Machine-learning estimates, not calculations

P63/mcm Zr5Al3C(10-10) on F-43m TiCoSb(110) by estimated r²SCAN+rVV10 (remark: this method failed a lab check: work of separation) → interface separation energy 2.9 J/m²
CaZn₂As₂(0001) with a SrIn₂P₂(0001) overlayer by estimated r²SCAN+rVV10 → interface separation energy 1.3 J/m²